# Surrogate-model predictions for possibly hypothetical materials

Calculations on 1L Bi<sub>2</sub>Te<sub>3</sub> on a Nb(110) electrode with ML-r2SCAN+rVV10 yield a work of adhesion W<sub>adh</sub> for rigid separation of 3.5 J/m².
Calculations on monolayer HfSe2 on TiC(100) with ML-r2SCAN+rVV10 yield a work of adhesion W<sub>adh</sub> for rigid separation of 0.5 J/m².
With ML-r2SCAN+rVV10, we obtain for 1L MoTe<sub>2</sub> on a Pd(100) electrode a work of adhesion W<sub>adh</sub> for rigid separation of 1.7 J/m².
Calculations on monolayer ZrS2 on NiSi2(111) with ML-r2SCAN+rVV10 yield a work of adhesion W<sub>adh</sub> for rigid separation of 0.7 J/m².
Calculations on 1L BiOI on a Ti<sub>3</sub>C<sub>2</sub>Cl<sub>2</sub> electrode with ML-r2SCAN+rVV10 yield a work of adhesion W<sub>adh</sub> for rigid separation of 0.2 J/m².
Calculations on monolayer PtS2 on PdTe2 with ML-r2SCAN+rVV10 yield a work of adhesion W<sub>adh</sub> for rigid separation of 0.3 J/m².
With ML-r2SCAN+rVV10, we obtain for 1L ZrS<sub>3</sub> on an AuIn<sub>2</sub>(111) electrode a work of adhesion W<sub>adh</sub> for rigid separation of 0.4 J/m².
With ML-r2SCAN+rVV10, we obtain for 1L BiOCl on a ZrSiS electrode a work of adhesion W<sub>adh</sub> for rigid separation of 0.2 J/m².